ML estimates for real and hypothetical materials (not simulated directly)

rubidium actinium zirconium selenide Rb3Ac3ZrSe8 (R-3m); ML-DFT (r2SCAN); in-plane (ab) electron effective mass 0.7 m_0
Ga3Al2F9 (R-3c); ML-r2SCAN shifted to the HSE06 gap; n(589 nm) 1.7
thallium yttrium selenide TlYSe2 (R-3m); ML-r2SCAN+rVV10 and r2SCAN; frequency of the strongest IR mode 151 cm⁻¹
copper nickel tin sulfide Cu2Ni5Sn12S28 (R-3m); ML-DFT (r2SCAN); spin polarization P at the Fermi energy 5 %
Sr2SnS4(010) [Ama2]/Si2CN4(100) [Aea2]; ML-r2SCAN+rVV10; interface dipole barrier -1.7 eV
silver bismuth oxide Ag2BiO4 (C2/c); ML-DFT (r2SCAN); vibrational Helmholtz energy A_vib at 298 K 12 meV per atom
Pd2VGa intermetallic (P4/mmm); ML-DFT (r2SCAN); interband contribution to ε_2 at 1.5 eV 27
LaPtAl4Si2 (Fmm2); ML-DFT (r2SCAN); highest plasma frequency ω_p in any direction 4.2 eV